Surrogate-model predictions

chromium germanium telluride (0001) [R-3] covered by silver subfluoride (01-11) [P-3m1]
functional: ML-estimated r2SCAN+rVV10
remark: this method failed a lab check: work of separation
work of separation: 0.6 J/m²